ML-DFT-r2SCAN gives Fe80Si10B10 metallic glass (remark: a learned potential made the glass) a mass density ρ_m of 7.17 g/cm3.